Estimated by a model fitted to DFT

ML-estimated HSE06 predicts that La on C's site next to Ti on Si's site in 4H-SiC (P63mc) has an E_bind (positive if bound) for (La_C–Ti_Si)′ from La_C′ + Ti_Si× of 0.88 eV.

ML-estimated HSE06 gives the vacancy–Te complex (V_P–Te_P) in zinc-blende indium phosphide (F-43m) an E_bind (positive if bound) for (Te_P–V_P)× from Te_P• + V_P′ of 0.65 eV.

estimated HSE06 gives the Se–Ge complex (Se_O–Ge_Sn) in rutile tin dioxide (P42/mnm) an E_bind (positive if bound) for neutral defects of 0.31 eV.

ML-estimated HSE06 gives the Sn–Sb complex (Sn_Sr–Sb_Sr) in antiferrodistortive STO an E_bind (positive if bound) for neutral defects of 0.24 eV.

surrogate HSE06 gives the W–Lu complex (W_Hf–Lu_Hf) in o-hafnia (Pca21) an E_bind (positive if bound) for Fermi level at the host's own trapped hole's level of 0.06 eV.

ML-estimated HSE06 gives the Cl–B complex (Cl_O–B_Ga) in beta-gallium(III) oxide an E_bind (positive if bound) for EF at the CBM of 0.84 eV.

ML-estimated HSE06 predicts that interstitial F next to interstitial K in diamond cubic Si (Fd-3m) has an E_bind (positive if bound) for (F_i–K_i)× from F_i′ + K_i• of 0.86 eV.

surrogate HSE06 gives the Mo–Cd complex (Mo_Ga–Cd_Ga) in wurtzite gallium nitride (P63mc) an E_bind (positive if bound) for neutral defects of 2.66 eV.